{"compound": "monoclinic Pd₃Mg₂In₂", "space_group": "C2/m", "method": "ML-r2SCAN", "unscreened intraband plasma energy [eV]": 6.39}
{"compound": "trigonal LiPbCeCl₆", "space_group": "P-31c", "method": "ML-r2SCAN+U", "estimated min. direct gap [eV]": 2.17}
{"compound": "orthorhombic W₅Ir₄Ga", "space_group": "Immm", "method": "ML-r2SCAN", "Drude plasma energy (maximum over directions) [eV]": 6.20}
{"compound": "1M-K₃Co(CN)₆", "method": "ML-r2SCAN", "electronic part of the polarisability (αel) [Å³ per formula unit]": 21.4}